Estimated by a model fitted to DFT

- Ta(110) covered by AuSn(0001): surrogate r2SCAN+rVV10 W_sep 3.57 J m-2
- I4/mcm V5Si3(110) on I-4 Ni3P(101): surrogate r2SCAN+rVV10 W_sep 4.15 J m-2
- FeAs2(001) covered by Nb2GaC(0001): surrogate r2SCAN+rVV10 (remark: this method failed a lab check: work of separation) W_sep 4.45 J m-2
- PbSe(100) covered by ScPt(110): surrogate r2SCAN+rVV10 (remark: this method failed a lab check: work of separation) W_sep 1.42 J m-2